Values estimated by a neural network for real and hypothetical materials (not first-principles results):

Calculations on amorphous As84Hf16 oxide with ML-r²SCAN+rVV10 (remark: a learned potential made the glass) yield an elastic modulus (E) of 52.7 GPa.
Calculations on amorphous Sb10S4Te86 with ML-r²SCAN+rVV10 (remark: a learned potential made the glass) yield an elastic modulus (E) of 19.7 GPa.
Calculations on amorphous iron-boron-phosphorus (52 at.% Fe, 14 at.% B and 34 at.% P) with ML-r²SCAN (remark: a learned potential made the glass; the modulus is about 15% above a fully relaxed glass's) yield an elastic modulus (E) of 159 GPa.
With ML-r²SCAN+rVV10, we obtain for amorphous Ta18.6Hf8Sr5.4O67.9 (remark: a learned potential made the glass) an elastic modulus (E) of 94 GPa.
Calculations on amorphous As23Zn25Se52 with ML-r²SCAN+rVV10 (remark: a learned potential made the glass) yield an elastic modulus (E) of 26.2 GPa.
With ML-r²SCAN+rVV10, we obtain for amorphous Zn31In7.6Si6.3O55.1 (remark: a learned potential made the glass) an elastic modulus (E) of 92 GPa.
Calculations on amorphous B23.4Mg11Ca9.7O55.8 with ML-r²SCAN+rVV10 (remark: a learned potential made the glass) yield an elastic modulus (E) of 73 GPa.
Calculations on amorphous Ni56Fe18B14Zr12 with ML-r²SCAN (remark: a learned potential made the glass; the modulus is about 15% above a fully relaxed glass's) yield an elastic modulus (E) of 131 GPa.